Throughout this document, values are a machine-learned model's estimates of what the named functional would produce, not calculations or measurements. Some random noise has been added.

Next is Ru(0001) on litharge-type PbO(001) with O at a coverage of 0.20 ML trapped beneath the film (remark: not checked against measurements), where ML-predicted r2SCAN puts the relaxed separation energy per unit area at 0.78 J/m2.
The ML-predicted r2SCAN+rVV10 value of the relaxed separation work for a film of Mg(0001) on LiF(110) (rock salt structure) with an amount of F equivalent to 0.56 ML at the interface (remark: this method failed a lab check: a work of adhesion's change between two substrates) is 0.6 J/m².
Modelling TaN-ended TaN(11-21) (ε-TaN structure) coated with Cu(111), with 8.6 Al atoms per square nanometre at the boundary (remark: this method has passed no lab check, and failed one on pairs that react) with ML-predicted r2SCAN+rVV10, one finds that the interfacial work of separation (both surfaces relaxed, impurity retained by the one that binds it more strongly) is 3.1 J/m2.
The ML-predicted r2SCAN impurity-modified work of separation for YF3(111) (β-YF3 structure) coated with In(101), with 1.3e15 atoms/cm² of Si at the boundary (remark: not checked against measurements) is 0.4 J/m².
For Zn(0001)/scheelite-type SrMoO4(001) with O at an areal density of 11.5 nm^-2 between film and substrate (remark: not checked against measurements), the relaxed interfacial work of separation at the ML-predicted r2SCAN level of theory is 0.02 J/m2.
The separation energy per unit area (after relaxation, impurity kept on the side that minimizes the energy) for the W(110)/Fe2P-type Pd2Si(0001) interface after the addition of 0.45 ML of Al (remark: this method has passed no lab check, and failed one on pairs that react), according to ML-predicted r2SCAN+rVV10, is 4.0 J/m².
Using ML-predicted r2SCAN+rVV10, we find that the work of separation (relaxed, with the impurity staying on whichever surface gives the lower energy) for the interface between Mo(110) and pseudobrookite-type Ta3N5(110) containing 4.4e14 atoms/cm² of H (remark: this method failed its lab check) is 1.98 J/m2.
Note that the ML-predicted r2SCAN relaxed film-substrate work of separation for the Cu(001)/W5Si3-type W5Si3(101) interface with Cl at an areal density of 7.7 nm^-2 (remark: not checked against measurements) is 0.7 J/m2.
Within ML-predicted r2SCAN, the relaxed work of separation for the Pb(111)-on-scheelite-type HfGeO4(112) interface carrying Cl at a dose of 1.2e15 cm^-2 (remark: not checked against measurements) comes to 0.6 J/m2.
The ML-predicted r2SCAN+rVV10 result for the work of separation (relaxed separated slabs minus the joined interface, per unit area, with the impurity on its preferred side) of a film of Ce(111) on Sr-ended orthorhombic perovskite-type SrHfO3(101) with 0.93 ML of F at the interface (remark: this method failed a lab check: a work of adhesion's change between two substrates) is about 1.5 J/m².
Method: ML-predicted r2SCAN; property: work of adhesion (energy per area to part the interface into relaxed surfaces, leaving the impurity where the energy is lower); structure: an overlayer of Pt(111) on rutile-type IrO2(110) with F at 3.8 atoms per nm² at the buried interface (remark: not checked against measurements); value: 0.85 J/m².
Applied to a layer of Ir(111) on a substrate of baddeleyite-type ZrO2(-111) with C at 4.5 atoms per nm² sandwiched between them (remark: not checked against measurements), ML-predicted r2SCAN gives the relaxed work of separation (impurity left on the energetically preferred surface) as 0.6 J/m2.
ML-predicted r2SCAN | V(110) on paratellurite-type TeO2(101) with Ti at 8.1 atoms per nm² between them (remark: not checked against measurements) | relaxed separation energy per unit area | 0.43 J/m2
ML-predicted r2SCAN puts the relaxed work of separation for the Nb(110)/corundum-type Al2O3(11-20) boundary decorated with 0.30 ML of S (remark: not checked against measurements) at about 0.5 J/m².
With the ML-predicted r2SCAN functional, the relaxed work of adhesion for a layer of V(110) on a substrate of paratellurite-type TeO2(101) with Cl at a coverage of 1/2 ML sandwiched between them (remark: not checked against measurements) works out to about 1.65 J/m2.
